## Ni<sub>6</sub>PdO<sub>8</sub> (space group Fm-3m), Ni vacancy migration, ion charge: 2, path: the easiest
ML-r²SCAN on a learned potential's paths results
E<sub>m</sub>: 1.02 eV

## BaAgAs (space group P6<sub>3</sub>/mmc), Ba vacancy migration, path: the easiest
ML-r²SCAN+rVV10 on a learned potential's paths results
E<sub>m</sub>: 1.62 eV

## LuScO<sub>3</sub> (space group Pnma), Lu vacancy migration, ion charge: 3, path: the easiest
ML-HSE06 on a learned potential's paths results
E<sub>m</sub>: 3.13 eV

## ordered MoTe<sub>0.5</sub>Se<sub>1.5</sub> (space group Cmce), Te vacancy migration, ion charge: 2, path: the easiest
ML-r²SCAN+rVV10 on a learned potential's paths results
E<sub>m</sub>: 1.70 eV

## Hf<sub>2</sub>Zr<sub>5</sub>InC<sub>6</sub>Bi (space group P3m1), In<sub>i</sub> migration, path: the easiest
ML-r²SCAN on a learned potential's paths results
E<sub>m</sub>: 0.33 eV

## ZrZnO<sub>3</sub> (space group P-1), Zn vacancy migration, ion charge: 2, path: the easiest
ML-r²SCAN on a learned potential's paths results
E<sub>m</sub>: 1.00 eV

## Na3YBi2S6 (space group C2/m), Bi migration by the vacancy mechanism, charge: 1, path: the easiest
ML-HSE06 on a learned potential's paths results
E<sub>m</sub>: 1.68 eV

## Hf3TiN4 (space group Pm-3m), N migration by the vacancy mechanism, path: the easiest
ML-r²SCAN on a learned potential's paths results
E<sub>m</sub>: 2.87 eV

## Sr<sub>2</sub>TiO<sub>4</sub> (space group P2<sub>1</sub>/c), Sr vacancy migration, ion charge: 2, path: the easiest
ML-HSE06 on a learned potential's paths results
E<sub>m</sub>: 1.60 eV

## FrMg<sub>3</sub>MnSbAs<sub>2</sub> (space group Pm), As vacancy migration, path: the easiest
ML-r²SCAN on a learned potential's paths results
E<sub>m</sub>: 1.42 eV

## SrNi(SO4)2 (space group R-3), Sr migration by the vacancy mechanism, charge: 2, path: the easiest
ML-r²SCAN+U on a learned potential's paths results
E<sub>m</sub>: 3.37 eV

## In5Bi2Te (space group Fmm2), Te migration by the interstitial mechanism, path: the easiest
ML-r²SCAN on a learned potential's paths results
E<sub>m</sub>: 0.35 eV

## ordered Cd<sub>0.2</sub>Zn<sub>0.8</sub>O (space group R3m), Zn vacancy migration, ion charge: 2, path: the easiest
ML-HSE06 on a learned potential's paths results
E<sub>m</sub>: 1.09 eV

## BaSr3Bi2O6 (space group Aem2), Ba migration by the vacancy mechanism, charge: 2, path: the easiest
ML-HSE06 on a learned potential's paths results
E<sub>m</sub>: 1.69 eV

## IrO (space group P-62m), O<sub>i</sub> migration, path: the easiest
ML-r²SCAN on a learned potential's paths results
E<sub>m</sub>: 1.35 eV

## ordered Cd<sub>0.125</sub>Zn<sub>0.875</sub>Se (space group F-43m), Zn<sub>i</sub> migration, ion charge: 2, path: the easiest
ML-HSE06 on a learned potential's paths results
E<sub>m</sub>: 0.75 eV

## TlHg5Br11 (space group C2/m), Br migration by the vacancy mechanism, charge: -1, path: the easiest
ML-r²SCAN+rVV10 on a learned potential's paths results
E<sub>m</sub>: 0.71 eV

## PtIrGa2 (space group P21/c), Pt migration by the vacancy mechanism, path: the easiest
ML-HSE06 on a learned potential's paths results
E<sub>m</sub>: 2.50 eV

## In2Ga2TeSe2O (space group P63mc), Te migration by the vacancy mechanism, charge: 2, path: the easiest
ML-r²SCAN+rVV10 on a learned potential's paths results
E<sub>m</sub>: 1.42 eV

## Ga<sub>4</sub>NAs<sub>3</sub> (space group P-43m), As<sub>i</sub> migration, path: the easiest
ML-HSE06 on a learned potential's paths results
E<sub>m</sub>: 0.76 eV

## BaO<sub>2</sub> (space group Pa-3), Ba vacancy migration, ion charge: 2, path: the easiest
ML-HSE06 on a learned potential's paths results
E<sub>m</sub>: 1.06 eV

## CdSe (space group F-43m), Cd<sub>i</sub> migration, ion charge: 2, path: the easiest
ML-r²SCAN on a learned potential's paths results
E<sub>m</sub>: 0.51 eV

## LaP<sub>3</sub>N<sub>6</sub> (space group Pa-3), La<sub>i</sub> migration, ion charge: 1, path: the easiest
ML-r²SCAN on a learned potential's paths results
E<sub>m</sub>: 2.24 eV

## GeBi<sub>4</sub>Te<sub>7</sub> (space group P-3m1), Ge vacancy migration, ion charge: 2, path: the easiest
ML-r²SCAN+rVV10 on a learned potential's paths results
E<sub>m</sub>: 1.73 eV

## BaScAgTe<sub>3</sub> (space group Cmcm), Ag vacancy migration, ion charge: 1, path: the easiest
ML-HSE06 on a learned potential's paths results
E<sub>m</sub>: 1.20 eV

## InAl15Si8Se8 (space group C2), In migration by the vacancy mechanism, charge: 3, path: the easiest
ML-HSE06 on a learned potential's paths results
E<sub>m</sub>: 1.32 eV

## TaAsO<sub>4</sub> (space group Pnna), As vacancy migration, ion charge: 3, path: the easiest
ML-r²SCAN on a learned potential's paths results
E<sub>m</sub>: 1.80 eV

## Fe<sub>2</sub>Se<sub>3</sub> (space group R-3c), Fe vacancy migration, ion charge: 3, path: the easiest
ML-HSE06 on a learned potential's paths results
E<sub>m</sub>: 0.91 eV

## NiRh<sub>2</sub>Se<sub>4</sub> (space group Fd-3m), Se<sub>i</sub> migration, path: the easiest
ML-r²SCAN on a learned potential's paths results
E<sub>m</sub>: 0.37 eV

## Al<sub>3</sub>Ni (space group Pm-3m), Al vacancy migration, path: the easiest
ML-r²SCAN on a learned potential's paths results
E<sub>m</sub>: 0.52 eV

## γ-Ca<sub>2</sub>GeO<sub>4</sub>, Ca vacancy migration, ion charge: 2, path: the easiest
ML-r²SCAN on a learned potential's paths results
E<sub>m</sub>: 0.93 eV

## ordered Al<sub>0.5</sub>Ga<sub>0.5</sub>P (space group P-4m2), Al<sub>i</sub> migration, ion charge: 3, path: the easiest
ML-HSE06 on a learned potential's paths results
E<sub>m</sub>: 1.27 eV